Q: What does ML-r2SCAN give for the (11-24) surface of Sc18Ta10In3Mo2Pd15 [P-62m]?
A: The vacuum work function is 3.72 eV.